Estimates, from a fitted model

Columns: ML-estimated band gap [electron-volts]; ML-estimated static dielectric constant; ML-estimated Debye temperature θ_D [K]; ML-estimated volume modulus [GPa]; ML-estimated ion-clamped dielectric constant
NiSi0.25Ge0.75B6: 1.65 13.2 777 178 9.3
Bi1 N1 Nb2 O5: 2.19 75 376 122 6.9
B6P0.85Si0.15: 3.18 7.8 1194 177 6.9
Cd6 O1 Se5: 1.58 10.6 181 57 6.3
Ag1 Ge2 Nb1 O7: 3.24 17.1 365 86 3.85
In0.5AgBi0.5P2S6: 1.87 15.2 216 30.4 7.0
LaBi0.15Sb0.85S2Br2: 2.19 28.8 187 29.7 6.6
InAs0.984N0.016: 0.35 15.1 244 59 12.1
FeSn4P4: 0.52 31.0 327 70 20.0
C0.01La1.99NiN4.13: 0.94 24.1 371 127 9.3
Li0.5Na0.5AsSe2: 1.53 19.3 200 23.4 8.0
O3 Sc1: 4.46 10.7 598 131 3.57
InSn1.02Sb0.98O4: 2.55 17.5 296 73 4.87
C3 Li3 O9 Y1: 6.73 7.6 490 61 2.65
Ba3 Br1 Dy4 O10 Sb1: 3.67 15.7 302 89 3.82
Ba2 K1 S3: 2.97 10.4 218 36.2 4.11
In1 Nb1 O5 Zn1: 3.56 17.3 432 153 4.38
Cs0.92K0.08SrH3: 4.46 12.1 225 18.4 3.11
As1 Cl2 Nd3 S5: 2.64 14.4 259 51 5.7
O4 Rb3 Sb1 Zn1: 3.49 8.4 212 30.9 3.04
Na3YP2O8: 7.20 8.6 490 68 2.57
SrBr0.6N1.4H2O: 4.31 7.4 276 32.3 2.97
C3 S6 Sm2: 2.47 13.0 259 45.1 6.1
Al0.9Ga0.1As0.9P0.1: 2.19 10.5 390 75 8.3